# Values estimated by a neural network for materials that may not exist (not calculations)

amorphous CaMgO2 on Ge | ML-r2SCAN with hybrid band edges (remark: a learned potential made the glass; this method failed a lab check) | band offset CBM(CaMgO2) − CBM(Ge) 2.3 eV
FeK2MnTe4 in No. 8 | ML-r2SCAN+rVV10 | G 8 GPa
BiCu2O2(VO4) in Pnma | ML-r²SCAN (remark: without LO-TO splitting) | highest phonon wavenumber at q = 0 (without LO–TO splitting) 928 cm^-1
glassy Mg0.72Al0.28O1.14 | an ML model of a learned potential | density ρ 2.9 g/cm^3
Ca6Cu5Pd25Sc4 in No. 164 | ML-r²SCAN | ω_p 3.1 eV
single-layer GaTe/VTe2 | ML-r2SCAN+rVV10 with HSE06 band edges (remark: this method failed a lab check) | electron injection barrier 1.2 eV
Cd2O4PaPuS4 in No. 12 | ML-r²SCAN | heat of formation -2.1 eV/atom
LiPt6Zn2 in No. 136 | ML-r²SCAN | ω_p 4.4 eV